{"formula": "monoclinic NaNbO3 (sodium niobium oxide)", "sg": "Pc", "xc": "ML-r2SCAN meta-GGA", "high-frequency dielectric constant ε∞ (r2SCAN)": 4.82}